Q: What does ML-DD-RSH-CAM give for a Hᵢ center in alpha-La₂WO₆ (remark: further charges may be stable)?
A: The (+1/0) defect level above the top of the valence band is 4.3 eV.

Task: estimate the ML-r2SCAN+rVV10 with HSE06 band edges result for a F_S center in Rb₂AgNbS₄ [Fddd] (remark: further charges may be stable).
Answer: (+1/0) defect level above the top of the valence band 1.8 eV